Machine-learning estimates for possibly hypothetical materials (not calculations):

ScHfGe4 (Amm2)
functional: ML-DFT-r2SCAN
transverse sound speed: 3.05 km/s